Estimates, from a fitted model

For each compound: ML-estimated transverse sound velocity [km/s]; ML-estimated Debye temperature [K]
F2, 1.4, 160
Tm4InSbTe6S3, 1.8, 200
O0.85N0.15, 1.8, 220
Fe0.9024Cu0.0376B, 4.5, 730
TmNi0.92Rh0.08As, 2.6, 310
Ce8Sb2S14.9Se0.1, 2.4, 270
Ca0.42Pd4Sb9.88Sn2.12, 2.0, 210
Ba0.9Ni0.1S, 2.3, 240
KBr0.6Cl0.4, 1.8, 190
V2Al0.5Rh0.5C, 4.2, 560
Mg0.08Sc0.92, 3.2, 350
Rb3AlP2, 1.8, 180
EuCuSeO, 2.1, 240
TeNi2, 2.1, 260
RbTl3H12C2 [No. 14], 1.3, 160
Co2CuH2O8Si2, 3.3, 480